ML estimates for known or invented materials.

crystal & space group & functional & HSE06-D4 E$_{ad}$ of O [eV] \\
\hline
(010)-oriented Cu$_2$PtSi$_3$ surface & Amm2 & an ML model of the study of adsorption in HSE06+D4 (starting from r2SCAN's structures) & -0.87 \\